ML-r2SCAN+rVV10 gives a-GaGeAs4Te4 (remark: a learned potential made the glass) a material density of 5.21 g/cm^3. ML-r2SCAN+rVV10 gives a-Hf-Si-Ta-O (cation ratio Hf:Si:Ta = 60:22:18) (remark: a learned potential made the glass) a formation energy of -3.40 eV per atom. ML-r2SCAN with HSE06's shift gives amorphous Ga70Zr21Y5Ti4 oxide (remark: a learned potential made the glass; this method failed a lab check) a predicted optical band gap (Tauc) of 4.34 eV. ML-r2SCAN with HSE06 band edges gives Ni2B on Si(001), with segregated C (remark: this method failed a lab check) an n-type barrier height of 0.58 eV.